Machine-learning estimates, not calculations

- cubic Yb (110) on a tetragonal MoO$_{2}$ (001) substrate: ML-estimated r2SCAN+rVV10 work of separation 2.1 J/m²
- hexagonal Hf (10$\bar{1}$1) on a perovskite LaRhO$_{3}$ (100) substrate: ML-estimated r2SCAN+rVV10 (remark: this method failed a lab check: work of separation) work of separation 5.6 J/m²
- P63/mmc Ti2AlC(0001) on F-43m BP(111)A: ML-estimated r2SCAN+rVV10 (remark: this method failed a lab check: work of separation) work of separation 5 J/m²
- rhombohedral RbDyS$_{2}$ (0001) on an orthorhombic K$_{2}$PtS$_{2}$ (011) substrate: ML-estimated r2SCAN+rVV10 work of separation 0.5 J/m²
- tetragonal TiGa$_{3}$ (001) on a cubic ZnGa$_{2}$O$_{4}$ (100) substrate: ML-estimated r2SCAN+rVV10 (remark: this method failed a lab check: work of separation) work of separation 2.2 J/m²
- P6422 TaSi2(0001) on R-3m Pt3Te4(0001): ML-estimated r2SCAN+rVV10 work of separation 1.3 J/m²
- Fm-3m Ac(110) on Pnma MoO3(100): ML-estimated r2SCAN+rVV10 (remark: this method failed a lab check: work of separation) work of separation 4.9 J/m²
- I-42m Cu2ZnGeSe4(001) on I4/mmm K2HgO2(001): ML-estimated r2SCAN+rVV10 work of separation 0.5 J/m²
- tetragonal MnIr (110) on a cubic K$_{2}$O (110) substrate: ML-estimated r2SCAN+rVV10 (remark: this method failed a lab check: work of separation) work of separation 1.6 J/m²
- CsCl-type ThTe (111) on a tetragonal Na$_{2}$HgO$_{2}$ (001) substrate: ML-estimated r2SCAN+rVV10 (remark: this method failed a lab check: work of separation) work of separation 2.3 J/m²
- interface between Au (001) and B-terminated ReB$_{2}$ (0001) (rhenium diboride structure): ML-estimated r2SCAN+rVV10 (remark: this method has passed no lab check, and failed one on pairs that react) work of separation 1.8 J/m²
- monoclinic CoGe (100) on an orthorhombic K$_{2}$PtS$_{2}$ (011) substrate: ML-estimated r2SCAN+rVV10 (remark: this method failed a lab check: work of separation) work of separation 0.6 J/m²
- cubic CsCl (110) on a trigonal Nd$_{2}$O$_{2}$Se (0001) substrate: ML-estimated r2SCAN+rVV10 work of separation 0.4 J/m²
- orthorhombic Ti$_{6}$Ge$_{5}$ (110) on a cubic LaPb$_{3}$ (100) substrate: ML-estimated r2SCAN+rVV10 work of separation 1.8 J/m²
- orthorhombic YGe (001) on a B$_{27}$-TiB (101) substrate: ML-estimated r2SCAN+rVV10 work of separation 2.6 J/m²
- Pm-3m TaIr3(100) on P42/mnm IrO2(110): ML-estimated r2SCAN+rVV10 work of separation 4.2 J/m²
- tetragonal Ti$_{2}$N (110) on a half-Heusler NdPdBi (110) substrate: ML-estimated r2SCAN+rVV10 (remark: this method failed a lab check: work of separation) work of separation 2.7 J/m²
- interface between Cd (0001) and Ta$_{3}$N$_{5}$ (110) (pseudobrookite structure): ML-estimated r2SCAN+rVV10 (remark: this method failed its lab check) work of separation 0.8 J/m²
- tetragonal Ta$_{4}$N$_{5}$ (001) on a hexagonal Pt$_{2}$Ge (10$\bar{1}$0) substrate: ML-estimated r2SCAN+rVV10 work of separation 2.4 J/m²
- tetragonal Ni$_{3}$P (100) on a rhombohedral Zr$_{3}$O (11$\bar{2}$3) substrate: ML-estimated r2SCAN+rVV10 work of separation 4 J/m²
- tetragonal Ba$_{3}$In$_{2}$O$_{6}$ (001) on a cubic BaF$_{2}$ (110) substrate: ML-estimated r2SCAN+rVV10 work of separation 1 J/m²
- interface between Pt (001) and N-terminated TaN (11$\bar{2}$1) (ε-TaN structure): ML-estimated r2SCAN+rVV10 (remark: this method has passed no lab check, and failed one on pairs that react) work of separation 3.6 J/m²
- Fm-3m TbAs(100) on Fd-3m ZnRh2O4(100): ML-estimated r2SCAN+rVV10 (remark: this method failed a lab check: work of separation) work of separation 3 J/m²
- Pmmn Cu3Al(001) on Cmc21 Bi2SiO5(110): ML-estimated r2SCAN+rVV10 (remark: this method failed a lab check: work of separation) work of separation 2 J/m²